Neural-network predictions for real and hypothetical materials

the hexagonal Zr7Sb (11-28) surface (space group P-6m2) was studied in ML-r²SCAN, where its Ead of H using r²SCAN equals -1.29 eV.
Within ML-RPBE, the (210) surface of ZrTi2Nb (space group Pbcm) is found to have an OH adsorption energy (RPBE) of -2.13 eV.
Within ML-RPBE, the tetragonal LiScTe2 (110) surface (space group I-42d) is found to have a RPBE adsorption energy of H of 0.89 eV.
the cubic CuCo3 (111) surface (space group Pm-3m) was studied in ML-r²SCAN, where its H2O adsorption energy (r2SCAN) equals -0.48 eV.
the monoclinic Co5IrTe12 (010) surface (space group C2/m) was studied in ML-RPBE, where its RPBE adsorption energy of O equals 1.44 eV.
Within ML-RPBE, the (010) surface of ReCo (space group Pnma) is found to have a RPBE adsorption energy of N of -1.03 eV.
The (10-11) surface of Y4AgAu2 (space group R-3m) was studied in an ML model of the study of adsorption in HSE06+D4 (starting from r2SCAN's structures), where its HSE06-D4 Ead of F equals -3.23 eV.
the tetragonal Na2ZnO4 (001) surface (space group I4_1/amd) was studied in an ML model of the study of adsorption in HSE06+D4 (starting from r2SCAN's structures), where its OH adsorption energy (HSE06+D4) equals 1.42 eV.
Within ML-r²SCAN, the (110) surface of Ti2MnCo (space group Fm-3m) is found to have an Ead of S using r²SCAN of -3.55 eV.
the trigonal Na3Sc3Cd6Cu2 (10-12) surface (space group P-3m1) was studied in ML-RPBE, where its OH adsorption energy (RPBE) equals -1.76 eV.
the triclinic Cu2GaAlSeS3 (010) surface (space group P1) was studied in ML-RPBE, where its RPBE adsorption energy of H equals 0.58 eV.
the monoclinic Zr8Ti2N3 (10-1) surface (space group C2/m) was studied in an ML model of the study of adsorption in HSE06+D4 (starting from r2SCAN's structures), where its HSE06-D4 Ead of O equals -3.71 eV.